# Approximate values from a learned model for possibly hypothetical materials

Formula & Theory & Remark & Interfacial cleavage energy [J/m^2] \\
\hline
Ni(111) on W-ended W2B(001) (CuAl2 structure) & ML-r²SCAN+rVV10 & this method failed a lab check & 5.55 \\
Pd(001) on IrO2(110) (rutile structure) & ML-r²SCAN+rVV10 & this method failed a lab check & 2.32 \\
AgMg(110)–MnP-type PtSi(111) interface & ML-r²SCAN+rVV10 & this method failed a lab check & 2.24 \\
Ir(001)–Si-terminated A15-type V3Si(111) interface & ML-r²SCAN+rVV10 & this method failed a lab check & 5.52 \\
Pd(111)–Al2O3(100) (β-gallia type) interface & ML-r²SCAN+rVV10 & this method failed a lab check & 0.78 \\
Tl(0001) on NaCl(001) (rock salt structure) & ML-r²SCAN+rVV10 & this method failed a lab check & 0.26 \\
Bi(0001)–spinel-type MgAl2O4(001) interface & ML-r²SCAN+rVV10 & this method failed a lab check & 0.31 \\
Bi(0001)–ilmenite-type MgTiO3(10−14) interface & ML-r²SCAN+rVV10 & this method failed a lab check & 0.34 \\
Sb(0001)–MnP-type NiGe(210) interface & ML-r²SCAN+rVV10 & this method failed a lab check & 0.95 \\
Au(001) on LaPO4(001) (monazite structure) & ML-r²SCAN+rVV10 & this method failed a lab check & 0.61 \\
Co(0001)–wolframite-type MgWO4(−111) interface & ML-r²SCAN+rVV10 & this method failed a lab check & 1.07 \\
K(110)–N-terminated TaN(0001) (tungsten carbide type) interface & ML-r²SCAN+rVV10 & this method failed a lab check & 1.94 \\